Within ML-r²SCAN+rVV10, tetragonal Tl2InAg3Se6 in No. 82 (remark: without LO-TO splitting) is found to have a top zone-centre optical mode of 204 1/cm.
LiSn2GaTi2O8 in Imm2 was studied in ML-r²SCAN+U (remark: without LO-TO splitting), where its top zone-centre optical mode equals 778 1/cm.
CaAlBPbO6 in R-3 was studied in ML-r²SCANh (remark: without LO-TO splitting), where its top zone-centre optical mode equals 1056 1/cm.
Within ML-r²SCAN+U, triclinic Bi2Fe2GdEuO12 in No. 2 (remark: without LO-TO splitting) is found to have a top zone-centre optical mode of 704 1/cm.